Formula & Method & Remark & Work of separation [J/m²] \\
\hline
Pd(111) on top of calcium hexaboride-type LaB$_6$(111) & ML-r²SCAN+rVV10 & this method failed a lab check & 3.05 \\
Ga(010) on top of Sr-ended orthorhombic perovskite-type SrZrO$_3$(101) & ML-r²SCAN+rVV10 & this method failed a lab check & 1.11 \\
Ca(111) on top of wolframite-type MgWO$_4$(010) & ML-r²SCAN+rVV10 & this method failed a lab check & 1.39 \\
Mo(110) on top of rutile-type SnO$_2$(101) & ML-r²SCAN+rVV10 & this method failed a lab check & 3.64 \\
Ag(001) on top of Al-ended γ-LiAlO2-type LiAlO$_2$(101) & ML-r²SCAN+rVV10 & this method failed a lab check & 0.97 \\
Mo(110) on top of CrB-type VB(111) & ML-r²SCAN+rVV10 & this method failed a lab check & 5.39 \\
Pb(111) on top of cubic perovskite-type SrVO$_3$(110) & ML-r²SCAN+rVV10 & this method failed a lab check & 0.50 \\
Al(111) on top of scheelite-type CaWO$_4$(112) & ML-r²SCAN+rVV10 & this method failed a lab check & 0.63 \\